amorphous Si46Ti26Nb21Te7 oxide
functional: ML-r2SCAN with HSE06's shift
remark: a learned potential made the glass; this method failed a lab check
predicted Tauc gap: 4.3 eV

Cu$_{2}$HgSiTe$_{4}$(001) (I-42m) on top of C(100) (Fd-3m)
functional: ML-r2SCAN+rVV10
remark: this method failed a lab check
work of separation: 1.4 J/m²

Ca$_{3}$Nb$_{2}$O$_{8}$ (C2/c, no. 15), at 300 K
functional: ML-r²SCAN
isotopically pure lattice thermal conductivity: 2.8 W/(m K)

Mg$_{3}$Sc$_{4}$Ga$_{6}$Sb$_{2}$S$_{16}$ (C2/c, no. 15)
functional: ML-r2SCAN+rVV10
predicted band gap: 0.7 eV

GdCrO$_{3}$ (gadolinium orthochromite) (P6$_{3}$/mmc, no. 194), (10-10) surface plane, from the bulk band edges
functional: ML-r²SCAN
ionization potential: 4.8 eV

ScZrCoGe$_{2}$ (C2/m, no. 12), (110) surface plane
functional: ML-r²SCAN
work function: 3.7 eV

AgIn$_{5}$Se$_{8}$(001) (P-42m)/GaAs(100) (F-43m) heterostructure
functional: ML-r2SCAN+rVV10 with HSE06 band edges
valence offset (film less substrate): -1.6 eV

C$_{11}$H$_{18}$CdO$_{10}$ (P-1, no. 2)
functional: ML-HSE06
predicted band gap: 5.3 eV

Ni(111)–orthorhombic perovskite-type CaTiO$_{3}$(001) interface
functional: ML-r2SCAN+rVV10 with HSE06 band edges
electron barrier: 0.3 eV

Hg2TeO5 (C2/c), (021) surface
functional: ML-r²SCAN
surface energy: 0.6 J/m²

VCr2Mo5W8 (P4/mmm)
functional: ML-r²SCAN
energy of formation: 0.0 eV per atom

ZnGa2Te4 (I-4), Al on Zn's site
functional: ML-HSE06
remark: further charges may be stable
transition level above valence band (+1/0): 1.8 eV

LaGa$_{2}$/Ge(110) interface
functional: ML-r²SCAN
interface energy: 0.3 J/m²

CdIn$_{4}$As$_{4}$S (R3m, no. 160), (11-23) surface plane
functional: ML-r2SCAN+rVV10
ionization potential: 5.1 eV

GeO$_{2}$(110) (P4$_{2}$/mnm)/CuAlO$_{2}$(10-10) (P6$_{3}$/mmc) heterostructure
functional: ML-r2SCAN+rVV10 with HSE06 band edges
valence offset (film less substrate): -2.8 eV

Mn$_{3}$AlAs$_{3}$ (Cm, no. 8), Al$_{\mathrm{i}}$ migration, ion charge: 3, path: the easiest
functional: ML-r2SCAN on a learned potential's paths
migration barrier: 0.6 eV

Mg$_{0.8125}$Hg$_{0.1875}$Te/Mg$_{0.625}$Cd$_{0.375}$Te heterojunction on a (001) CdTe substrate
functional: ML-HSE06+SOC
remark: this method failed a lab check
hole barrier from the first layer into the second: 0.0 eV

Mg$_{3}$Sb$_{2}$(01-11) (P-3m1) on top of GaGeTe(0001) (R-3m), fit 2
functional: ML-r2SCAN+rVV10
remark: this method failed a lab check
work of separation: 0.3 J/m²

InAlS$_{3}$ (P6$_{1}$, no. 169), at 300 K
functional: ML-r²SCAN
isotopically pure lattice thermal conductivity: 3.2 W/(m K)

Be2Zn2HgB3As3Se5 (I-42m), (102) surface, from the bulk band edges
functional: ML-HSE06
ionization potential: 5.6 eV

amorphous Si39Zr22Hf21Bi18 oxide
functional: ML-r2SCAN with HSE06's shift
remark: a learned potential made the glass; this method failed a lab check
predicted Tauc gap: 4.7 eV

In$_{0.6875}$Ga$_{0.3125}$As$_{0.5625}$P$_{0.4375}$/In$_{0.25}$Al$_{0.75}$As$_{0.3125}$Sb$_{0.6875}$ heterojunction on a (001) InP substrate
functional: ML-HSE06+SOC
remark: this method failed a lab check
electron barrier from the first layer into the second: 0.8 eV

amorphous Sb38Ba5Se57
functional: ML-r2SCAN+rVV10
remark: a learned potential made the glass
density: 5.2 g/cm³

AgAu3Sc4O8 (P43212)
functional: ML-r²SCAN
mean electron mass: 1.0 electron masses